Estimated by a model fitted to DFT

{"compound": "Ti3AlN (110)/NaCl (100) interface", "method": "ML-r²SCAN+rVV10", "remark": "this method failed a lab check: work of separation", "work of separation [J/m²]": 0.96}
{"compound": "Pnma NiSi(001) on P-3m1 Rb2PtC2(10-10)", "method": "ML-r²SCAN+rVV10", "remark": "this method failed a lab check: work of separation", "work of separation [J/m²]": 0.83}
{"compound": "AlAs (110)/TiO2 (110) [P42/mnm] interface", "method": "ML-r²SCAN+rVV10", "work of separation [J/m²]": 0.66}
{"compound": "La10Si8O3 (10-10)/monoclinic MoO2 (010) interface", "method": "ML-r²SCAN+rVV10", "work of separation [J/m²]": 1.82}